Rough figures, taken from calculations and perturbed at random

monoclinic hafnium dioxide, Ba–Sr complex (Ba_Hf–Sr_Hf) by approximate HSE06 (remark: the host may rearrange around Ba_Hf–Sr_Hf(0); the host may rearrange around Ba_Hf(0); the host may rearrange around Sr_Hf(0)) -> binding energy (Ba_Hf^{0} + Sr_Hf^{0} → (Ba_Hf-Sr_Hf)^{0}, positive if bound) 1.85 eV
zinc(II) oxide, S–S complex (S_O–S_O) by approximate HSE06 (remark: the host may rearrange around S_O(+2)) -> binding energy (EF at the VBM, positive if bound) 0.38 eV
beta-gallia, Ti–O complex (Ti_Ga–O_i) by approximate HSE06 -> binding energy (neutral defects, positive if bound) 1.01 eV
gallium(III) nitride, As–S complex (As_N–S_N) by approximate HSE06 -> binding energy (As_N^{0} + S_N^{1+} → (As_N-S_N)^{1+}, positive if bound) 0.09 eV
4H-SiC in P63mc, C on Si's site next to F on C's site by approximate HSE06 -> binding energy (EF at the VBM, positive if bound) 1.94 eV
monoclinic ZrO2 in P21/c, Ca on Zr's site next to Y on Zr's site by approximate HSE06 -> binding energy (EF at midgap, positive if bound) -0.06 eV
corundum (aluminium oxide), C–Cu complex (C_O–Cu_i) by approximate HSE06 (remark: C_O–Cu_i(+8) may not be converged; C_O(+6) may not be converged; a level of C_O–Cu_i may be missing) -> binding energy (C_O^{6+} + Cu_i^{2+} → (C_O-Cu_i)^{8+}, positive if bound) -3.19 eV
rutile germanium oxide in P4_2/mnm, No. 136, As–vacancy complex (As_Ge–V_O) by approximate HSE06 -> binding energy (neutral defects, positive if bound) 1.36 eV
h-boron nitride, B–B complex (B_N–B_N) by approximate HSE06 -> binding energy (B_N^{0} + B_N^{0} → (B_N-B_N)^{0}, positive if bound) 3.12 eV
elemental silicon, B–vacancy complex (B_Si–V_Si) by approximate HSE06 -> binding energy (B_Si^{1-} + V_Si^{1+} → (B_Si-V_Si)^{0}, positive if bound) 0.83 eV
gallium(III) arsenide, As–O complex (As_Ga–O_As) by approximate HSE06 -> binding energy (As_Ga^{0} + O_As^{1+} → (As_Ga-O_As)^{1+}, positive if bound) 1.55 eV
α-quartz silicon dioxide in P3_221, No. 154, Ge–Na complex (Ge_Si–Na_i) by approximate HSE06 -> binding energy (Ge_Si^{0} + Na_i^{1+} → (Ge_Si-Na_i)^{1+}, positive if bound) 0.08 eV
indium gallium zinc oxide in P2/m, No. 10, Al–vacancy complex (Al_Zn–V_Ga), ordered alloy structure by approximate HSE06 (remark: Al_Zn–v_Ga can rearrange into a lower defect; the host may rearrange around v_Ga(0); v_Ga can rearrange into a lower defect) -> binding energy (neutral defects, positive if bound) 2.16 eV
beta-Si3N4 in P63/m, B on Si's site next to Mg on Si's site by approximate HSE06 (remark: the host may rearrange around B_Si–Mg_Si(+1)) -> binding energy (B_Si^{0} + Mg_Si^{0} + h⁺ → (B_Si-Mg_Si)^{1+}, positive if bound) 1.31 eV
ordered Hf0.5Zr0.5O2 in Pc, No. 7, Sr–Y complex (Sr_Hf–Y_Hf), ordered alloy structure by approximate HSE06 (remark: the host may rearrange around Sr_Hf–Y_Hf(+1); the host may rearrange around Sr_Hf(+1)) -> binding energy (Sr_Hf^{1+} + Y_Hf^{0} → (Sr_Hf-Y_Hf)^{1+}, positive if bound) 0.45 eV
zinc-blende ZnS in F-43m, Ag on Zn's site next to Al on Zn's site by approximate HSE06 -> binding energy (neutral defects, positive if bound) 2.92 eV
wurtzite AlN in P63mc, Be on Al's site next to Mg on Al's site by approximate HSE06 -> binding energy (Be_Al^{0} + Mg_Al^{0} + h⁺ → (Be_Al-Mg_Al)^{1+}, positive if bound) -0.11 eV
rutile stannic oxide, F–vacancy complex (F_O–V_Sn) by approximate HSE06 (remark: the host may rearrange around F_O–v_Sn(+1); F_O–v_Sn can rearrange into a lower defect; v_Sn(0) can rearrange into a lower defect; the host may rearrange around v_Sn(0); v_Sn can rearrange into a lower defect) -> binding energy (EF at midgap, positive if bound) 1.57 eV
zinc-blende GaSb in F-43m, Si on Sb's site next to a vacancy of Ga by approximate HSE06 (remark: Si_Sb–v_Ga can rearrange into a lower defect) -> binding energy (neutral defects, positive if bound) -0.1 eV
germanium, C–vacancy complex (C_Ge–V_Ge) by approximate HSE06 -> binding energy (EF at midgap, positive if bound) 0.26 eV
cubic Sc2O3 in Ia-3, Mg on Sc's site next to N on O's site by approximate HSE06 -> binding energy (neutral defects, positive if bound) 1.59 eV
A-type lanthanum(III) oxide, Al–Sr complex (Al_La–Sr_La) by approximate HSE06 -> binding energy (Al_La^{0} + Sr_La^{1-} → (Al_La-Sr_La)^{1-}, positive if bound) 0.78 eV
zinc-blende SiGe in F-43m, P on Si's site next to a vacancy of Si, an ordered alloy by approximate HSE06 (remark: P_Si–v_Si can rearrange into a lower defect; P_Si(+1) can rearrange into a lower defect) -> binding energy (P_Si^{1+} + V_Si^{1-} → (P_Si-V_Si)^{0}, positive if bound) 0.45 eV
antiferrodistortive strontium titanium oxide, Fe–vacancy complex (Fe_Ti–V_O) by approximate HSE06 (remark: sensitive to the host's soft mode; the perfect host can distort, which the reference lacks) -> binding energy (Fe_Ti^{1+} + V_O^{2+} → (Fe_Ti-V_O)^{3+}, positive if bound) 0.06 eV